Calculated results with some random noise added

A complex of a tantalum atom occupying a hafnium lattice site and a lanthanum atom occupying a hafnium lattice site (Ta_Hf–La_Hf) in polar orthorhombic hafnium oxide (No. 29) was studied in approximate HSE06, where its binding energy (positive if they attract) (La_Hf(-1) + Ta_Hf(+1) → La_Hf–Ta_Hf(0)) equals 0.41 eV. Within approximate HSE06, Ta on Zr's site next to interstitial O in monoclinic ZrO2 (P21/c) is found to have a binding energy (positive if they attract) (between neutral defects) of 2.11 eV.